Estimated by a model fitted to DFT

ML-r2SCAN+rVV10 predicts that P213 RhSi(100) on P-3m1 SiTe2(10-10) has a work of interfacial separation of 1.23 J/m2. ML-r2SCAN+rVV10 predicts that Fm-3m LaSb(100) on Pm-3m Ti3AlC(100) has a work of interfacial separation of 1.59 J/m2.